At the ML-r2SCAN level, Hf<sub>10</sub>ZrN<sub>11</sub> (Fmmm, No. 69) shows an intensity reflection coefficient at 550 nm of 92.0 %.
According to ML-r²SCAN+rVV10, TaNi2Te2S (P21/m) has an intensity reflection coefficient at 550 nm of 41.0 %.
At the ML-r2SCAN level, LuScRh<sub>8</sub>B<sub>8</sub> (P-4m2, No. 115) shows an intensity reflection coefficient at 550 nm of 51.0 %.
According to ML-r2SCAN, Ca<sub>2</sub>Cu<sub>3</sub>Si<sub>2</sub> (C2/m, No. 12) has an intensity reflection coefficient at 550 nm of 50.9 %.
At the ML-r2SCAN level, Fe<sub>2</sub>MoSb (P6<sub>3</sub>/mmc, No. 194) shows an intensity reflection coefficient at 550 nm of 54.1 %.
According to ML-r²SCAN+rVV10, La<sub>8</sub>Ni<sub>4</sub>Ag<sub>2</sub>BiPd (R-3m, No. 166) has an intensity reflection coefficient at 550 nm of 50.6 %.
At the ML-r2SCAN level, Ca<sub>2</sub>Mg<sub>3</sub>Al<sub>5</sub> (Ibam, No. 72) shows an intensity reflection coefficient at 550 nm of 62.4 %.
At the ML-r2SCAN level, TiTaSi<sub>4</sub> (Immm, No. 71) shows an intensity reflection coefficient at 550 nm of 49.1 %.
According to ML-r²SCAN+rVV10, Ho8Ga3Te4Se (R-3m) has an intensity reflection coefficient at 550 nm of 31.5 %.
At the ML-r2SCAN level, Mg2Sc5Ta3Cu6Au4 (P2) shows an intensity reflection coefficient at 550 nm of 52.5 %.
At the ML-r2SCAN level, HfZrSnC (P-3m1, No. 164) shows an intensity reflection coefficient at 550 nm of 47.8 %.
At the ML-r2SCAN level, V4Co (Fmmm) shows an intensity reflection coefficient at 550 nm of 58.6 %.